Machine-learning estimates, not calculations

Within surrogate r2SCAN+rVV10, AlInP₂ (100) [P4̄m2] [zincblende (110)] with a Ba₂ZrO₄ (001) [I4/mmm] overlayer is found to have a work of separation of 0.83 J/m².

Within surrogate r2SCAN+rVV10, Fm-3m DyH2(110) on I4/mmm TiH2(101) is found to have a work of separation of 1.53 J/m².